Within ML-DFT-r2SCAN, CaSiWO6 in P312, no. 149 is found to have an elastic constant (C33) of 131 GPa.

Within ML-DFT-r2SCAN, Sr15Te2C15Se3 in I4/mcm, no. 140 is found to have an elastic constant (C33) of 93 GPa.

La2RaCoO6 in Pc, no. 7 was studied in ML-r2SCAN+U, where its elastic constant (C33) equals 176 GPa.

Within ML-DFT-r2SCAN, Sc2Mg2Ni2AuV in P-4m2, no. 115 is found to have an elastic constant (C33) of 132 GPa.